Surrogate-model predictions

When Mn migration by the interstitial mechanism in AlN (P63mc) (wurtzite, charge +2) is calculated with ML-estimated r2SCAN, the migration energy is 2.08 eV.